# Values estimated by a neural network (not calculations)

Crystal & Theory & Result \\
\hline
InxGa1−xAs (x = 0.4375)/InxGa1−xAs (x = 0.0625) heterostructure, (001) orientation, at the in-plane lattice constant of GaAs & ML-HSE06 + spin-orbit coupling & estimated energy gap of In0.4375Ga0.5625As 0.80 eV \\
In0.25Ga0.75As0.25Sb0.75/InAs1−xPx (x = 0.875) heterostructure, (001) orientation, at the in-plane lattice constant of InAs & ML-HSE06 + spin-orbit coupling & estimated energy gap of In0.25Ga0.75As0.25Sb0.75 0.323 eV \\
ZnxCd1−xSe (x = 0.4375)/Zn0.1875Cd0.25Mg0.5625S0.4375Se0.1875Te0.375 heterostructure, (110) orientation, at the in-plane lattice constant of GaAs0.3125Sb0.6875 & ML-HSE06 + spin-orbit coupling & estimated energy gap of Zn0.4375Cd0.5625Se 1.64 eV \\
In0.375Al0.1875Ga0.4375Sb/CdS0.25Se0.6875Te0.0625 heterostructure, (001) orientation, at the in-plane lattice constant of GaSb & ML-HSE06 + spin-orbit coupling & estimated energy gap of In0.375Al0.1875Ga0.4375Sb 0.66 eV \\
InxAl1−xAs (x = 0.4375)/GaSb heterostructure, (001) orientation, at the in-plane lattice constant of AlSb & ML-HSE06 + spin-orbit coupling & estimated energy gap of In0.4375Al0.5625As 0.79 eV \\
CdS0.375Se0.5625Te0.0625/InAs0.3125P0.6875 on In0.625Al0.375As(001) & ML-HSE06 + spin-orbit coupling & estimated energy gap of CdS0.375Se0.5625Te0.0625 1.39 eV \\
AlAs1−xPx (x = 0.5625)/Al0.0625Ga0.9375As0.875Sb0.125 heterostructure, (001) orientation, at the in-plane lattice constant of GaAs & ML-HSE06 + spin-orbit coupling & estimated energy gap of AlAs0.4375P0.5625 1.90 eV \\
In0.1875Ga0.8125As0.5625P0.4375/InxGa1−xP (x = 0.875) heterostructure, (001) orientation, at the in-plane lattice constant of GaAs & ML-HSE06 + spin-orbit coupling & estimated energy gap of In0.1875Ga0.8125As0.5625P0.4375 1.52 eV \\
In0.5Al0.1875Ga0.3125P/AlxGa1−xAs (x = 0.9375) heterostructure, (001) orientation, at the in-plane lattice constant of GaAs & ML-HSE06 + spin-orbit coupling & estimated energy gap of In0.5Al0.1875Ga0.3125P 2.16 eV \\
AlxGa1−xAs (x = 0.375)/AlxGa1−xAs (x = 0.1875) heterostructure, (001) orientation, at the in-plane lattice constant of Si0.75Ge0.25 & ML-HSE06 + spin-orbit coupling & estimated energy gap of Al0.375Ga0.625As 1.60 eV \\
In0.3125Ga0.6875As0.375P0.625/AlxGa1−xAs (x = 0.0625) heterostructure, (001) orientation, at the in-plane lattice constant of AlAs0.25P0.75 & ML-HSE06 + spin-orbit coupling & estimated energy gap of In0.3125Ga0.6875As0.375P0.625 1.71 eV \\
InAs1−xPx (x = 0.25)/GaSb heterostructure, (110) orientation, at the in-plane lattice constant of CdTe & ML-HSE06 + spin-orbit coupling & estimated energy gap of InAs0.75P0.25 0.107 eV \\
GaAs/AlAs1−xPx (x = 0.4375) heterostructure, (001) orientation, at the in-plane lattice constant of InAs & ML-HSE06 + spin-orbit coupling & estimated energy gap of GaAs 0.293 eV \\
AlxGa1−xP (x = 0.8125)/In0.0625Ga0.9375As0.3125P0.6875 heterostructure, (001) orientation, at the in-plane lattice constant of Al0.9375Ga0.0625P & ML-HSE06 + spin-orbit coupling & estimated energy gap of Al0.8125Ga0.1875P 2.24 eV \\
In0.6875Al0.3125As/In0.5625Al0.4375As0.75P0.25 on In0.75Ga0.25P(110) & ML-HSE06 + spin-orbit coupling & estimated energy gap of In0.6875Al0.3125As 1.03 eV \\
In0.5Al0.25Ga0.25Sb/In0.4375Al0.5625As0.5Sb0.5 heterostructure, (001) orientation, at the in-plane lattice constant of GaSb & ML-HSE06 + spin-orbit coupling & estimated energy gap of In0.5Al0.25Ga0.25Sb 0.66 eV \\